Rough figures, taken from calculations and perturbed at random

approximate r2SCAN run on CaF2 (Fm-3m), Ga atom at an interstitial site with charge +1, fluorite-type finished: energy barrier for diffusion (excluding formation) (in all three dimensions) = 1.43 eV